Estimated by a model fitted to DFT

1. P4₂/mnm IrO₂(100)/F-43m CdTe(100) junction: surrogate r2SCAN+rVV10 (remark: this method failed a lab check: work of separation) work of separation (WoS) 1.27 J m⁻²